Calculated results with some random noise added

[approximate HSE06] rhombohedral LaAlO3, single O vacancy in the first coordination shell of a vacancy on the O sublattice: energy gain upon v_O(+1) + v_O(+1) → v_O–v_O(+2) = -0.09 eV
[approximate HSE06] SiGe, ordered as zinc blende (the real alloy is random), Ga_Si-Sb_Si pair: fixed-charge binding energy for Ga_Si(-1) + Sb_Si(+1) → Ga_Si–Sb_Si(0) = 0.13 eV
[approximate r2SCAN] Cu, mobile interstitial N, fcc: energy barrier for diffusion (excluding formation) (in all three dimensions) = 0.52 eV
[approximate HSE06] Al2O3 (C2/m), C migration by the vacancy mechanism, θ-phase, on O's site, paired with a vacancy of O, charge -2 (remark: At the highest saddle the closed shell isn't the lowest electronic state): migration barrier (along [0 1 0]) = 3.88 eV
[approximate HSE06] HfZrO4 (Pc), C on O's site, an ordered alloy (remark: the host may rearrange around C_O(+4)): location of ε(+4/+3) above the valence band edge = 2.82 eV
[approximate HSE06] wurtzite GaN (P63mc), substitutional Fe on the Ga site next to the Be_i defect: +1/0 level relative to the VBM = 3.61 eV
[approximate HSE06] C-type Y2O3, substitutional Ge on the Y site with a single Ge atom replacing Y as its nearest neighbour: position of the +2/0 level above the VBM = 3.75 eV
[approximate HSE06] β-Ga2O3, Cl-on-O substitution as a nearest neighbour of the Ti-on-Ga substitution: binding energy (Fermi level at the host's own trapped hole's level) = -0.98 eV
[approximate HSE06] hexagonal La2O3 (P-3m1), interstitial O as a nearest neighbour of a single Y atom replacing La: binding energy, neutral complex from neutral partners = 0.58 eV
[approximate HSE06] β-Si3N4, vacancy on the N sublattice with one Hf atom in place of a host Si atom as its nearest neighbour: location of ε(0/-1) above the valence band edge = 2.9 eV
[approximate HSE06] zinc-blende ZnS, nearest-neighbour pair of H at an interstitial site and the H_i defect: stabilization energy of the pair in H_i(+1) + H_i(+1) → H_i–H_i(+2) = -0.11 eV
[approximate HSE06] alpha-quartz SiO2, B-on-Si substitution next to C substituting for Si: binding energy for all-neutral constituents = 0.95 eV
[approximate HSE06] B3 AlAs, empty As lattice site and Te occupying one As site on neighbouring sites (remark: the host may rearrange around Te_As–v_As(-1); Te_As–v_As can rearrange into a lower defect): location of ε(0/-1) above the valence band edge = 1.84 eV
[approximate HSE06] 4H-SiC, substitutional P on the C site and the F_C substitutional defect on neighbouring sites: binding energy, neutral complex from neutral partners = 2.02 eV
[approximate r2SCAN] Ge (Fd-3m), -2 state of the Bi_Ge–V_Ge complex, diamond-cubic, unpaired electrons: 1 (remark: At the lowest form or the saddle a carrier is only weakly bound, and spreads over much of the supercell; The program warned of excitonic_instability at the lowest form or on the highest hop, so an electronic state may not be the lowest): energy barrier for diffusion (excluding formation) (in all three dimensions) = 1.26 eV
[approximate HSE06] tungstenite (WS2) (P63/mmc), N at a S site paired with N substituting for S: binding energy for N_S(0) + N_S(0) → N_S–N_S(0) = 0.43 eV
[approximate HSE06] crystalline InGaZnO4, with Ga and Zn ordered in rows, N substituting for O next to N in place of one O atom: E_B (neutral) = 0.18 eV
[approximate HSE06] bulk 2H-MoS2, F at a site normally held by S as a nearest neighbour of substitutional P on the S site (remark: F_S–P_S(-2) has its parts in two layers; at or just beyond a band edge in HSE06): -1/-2 charge-state transition energy above the VBM = 1.7 eV
[approximate r2SCAN] YOF (R-3m), Mg_i(+2), rhombohedral (remark: The lowest form's or the saddle's largest moves, in the smaller cell and then in HSE06, add up to over 0.8 Å, so HSE06's value is less sure): migration barrier (in all three dimensions) = 3.13 eV
[approximate HSE06] monoclinic HfO2, 1NN complex of substitutional W on the Hf site with Si on the Hf sublattice: reaction energy gain for Si_Hf(0) + W_Hf(0) → Si_Hf–W_Hf(0) = 0.29 eV
[approximate HSE06] zinc-blende ZnSe, 1NN complex of an empty Se lattice site with a single Se vacancy: energy released by the reaction v_Se(+2) + v_Se(+2) → v_Se–v_Se(+4) = -1.64 eV
[approximate r2SCAN] Si (Fd-3m), Zn migration by the interstitial mechanism, diamond-cubic, charge 0: energy barrier for diffusion (excluding formation) (in all three dimensions) = 0.94 eV
[approximate HSE06] zinc-blende GaP, complex of nitrogen on the phosphorus site and a vacant gallium site (remark: N_P–v_Ga can rearrange into a lower defect; v_Ga can rearrange into a lower defect): pair binding energy (N_P(0) + v_Ga(-1) → N_P–v_Ga(-1)) = 0.07 eV
[approximate HSE06] wurtzite ZnO, first-neighbour pair formed by the Al_Zn substitutional defect and Sn substituting for Zn: fixed-charge binding energy for Al_Zn(+1) + Sn_Zn(+2) → Al_Zn–Sn_Zn(+3) = -0.67 eV